Machine-learning estimates, not calculations

Within ML-estimated HSE06, the N-on-O substitution in the first coordination shell of a single Se atom replacing O in α-quartz GeO2 (P3121) is found to have a binding energy (positive if they attract) (N_O(0) + Se_O(0) → N_O–Se_O(0)) of 0.36 eV.
The nearest-neighbour configuration of Na occupying one W site and an extra Li atom between lattice sites in bulk 2H-WS2 was studied in ML-HSE06, where its energy gain upon Na_W(-1) + Li_i(+1) → Na_W–Li_i(0) equals 0.89 eV.